Neural-network predictions for known or invented materials:

Ca2Zn3In (space group R-3m, no. 166) by ML-r²SCAN → predicted Eg (with SOC) 0.0 eV
Sr19Ag15Sn3As2P (space group Pmm2) by ML-r²SCAN → (ρλ)_max (worst transport axis) 125 ×10⁻¹⁶ Ω m²